Learned estimates of DFT results for possibly hypothetical materials (not first-principles results)

| Compound | Symmetry | Functional | Result |
|---|---|---|---|
| Mo₃Cu₂TeS₄ | P6/mmm | ML-r²SCAN | product of resistivity and mean free path 57.3 ×10⁻¹⁶ Ω m² |
| Zr₂MgSc | Pmm2 | ML-r²SCAN | volumetric mass density 4.53 g cm⁻³ |